At the ML-r²SCAN+rVV10 level, NbW₂B₆ in R3̄m shows a shear elastic modulus of 247 GPa.
According to ML-r²SCAN, Sc₆GaS₄ in Cmcm has a shear elastic modulus of 50 GPa.